Machine-learning estimates for materials that may not exist (not calculations).

Q: What does ML-r2SCAN+rVV10 with HSE06 band edges give for I4/mmm Rb2HgO2(001) on Pnma Mg2SiO4(101)?
A: The hole barrier from Rb2HgO2 into Mg2SiO4 is 0.3 eV.

Task: estimate the ML-DFT-r2SCAN result for amorphous Si0.61Sc0.39O1.8 (remark: a learned potential made the glass).
Answer: predicted band gap including tail states 4.3 eV

Q: What does ML-r2SCAN+rVV10 give for P4/nmm PrOCl(001) on Pm-3m Ba3SnO(100), fit 2 (remark: this method failed a lab check)?
A: The W_sep is 0.5 J/m².

Task: estimate the ML-DFT-HSE06 result for the (100) surface of Cu2SiO3 [Cmc21] (from the bulk band edges).
Answer: valence band maximum below the vacuum level 5.9 eV

Q: What does ML-DFT-r2SCAN give for Nd4Sr3Si2Se3O10 [P3m1] (remark: 4f levels left out)?
A: The predicted band gap is 2.9 eV.

Q: What does ML-r2SCAN+rVV10 give for LaSeBr [P21/c]?
A: The B_0 is 42 GPa.

Task: estimate the ML-DFT-r2SCAN result for Au12Pd4CaLi3Na8 [P-4m2].
Answer: modulus of elasticity in shear 23 GPa

Task: estimate the ML-r2SCAN+rVV10 with HSE06 band edges result for P63/mcm Sc5Si3(10-10) on P4/nmm LaCuOS(102) (remark: this method failed a lab check).
Answer: n-type barrier height 1.0 eV